# Approximate values from a learned model (not simulated directly)

[ML-HSE06 hybrid DFT] monoclinic Eu2Si2Te2O11 (C2/c, no. 15) (remark: without LO-TO splitting): highest-frequency Γ mode without LO–TO splitting = 1001 cm^-1
[ML-r2SCAN meta-GGA] trigonal Sm2Mo4O15 (P-3m1, no. 164) (remark: without LO-TO splitting): highest-frequency Γ mode without LO–TO splitting = 1016 cm^-1
[ML-r2SCAN meta-GGA] monoclinic Cr5Ge2As2Pt5 (P21/m, no. 11) (remark: without LO-TO splitting): highest-frequency Γ mode without LO–TO splitting = 274 cm^-1
[ML-r2SCAN+rVV10] orthorhombic RbErTi2O6 (Pmn21, no. 31) (remark: without LO-TO splitting): highest-frequency Γ mode without LO–TO splitting = 827 cm^-1
[ML-r2SCAN+U] tetragonal DyCuO3 (P42/mcm, no. 132) (remark: without LO-TO splitting): highest-frequency Γ mode without LO–TO splitting = 661 cm^-1
[ML-r2SCAN+rVV10] C10H10F2S2 (P-1) (remark: without LO-TO splitting): highest-frequency Γ mode without LO–TO splitting = 3161 cm^-1
[ML-r2SCAN+rVV10] RbTl2I3 (P-3m1) (remark: without LO-TO splitting): highest-frequency Γ mode without LO–TO splitting = 112 cm^-1
[ML-r2SCAN meta-GGA] CuCo4InS8 (P63/mmc) (remark: without LO-TO splitting): highest-frequency Γ mode without LO–TO splitting = 430 cm^-1
[ML-HSE06 hybrid DFT] cubic MgTa4Ni3O14 (Fd-3m, no. 227) (remark: without LO-TO splitting): highest-frequency Γ mode without LO–TO splitting = 912 cm^-1
[ML-r2SCAN meta-GGA] Ba2Nd2Cd7S12 (P-1) (remark: without LO-TO splitting): highest-frequency Γ mode without LO–TO splitting = 332 cm^-1
[ML-r2SCAN meta-GGA] BiGd3Ti5O16 (C2/m) (remark: without LO-TO splitting): highest-frequency Γ mode without LO–TO splitting = 818 cm^-1
[ML-r2SCAN meta-GGA] monoclinic Cs2HgTiO4 (P21/m, no. 11) (remark: without LO-TO splitting): highest-frequency Γ mode without LO–TO splitting = 810 cm^-1